Crystal; Symmetry; Theory; Atomization energy per atom [eV/atom]
monoclinic Al₂Li₂S₆Si; Cc, no. 9; ML-r2SCAN+rVV10; 4.34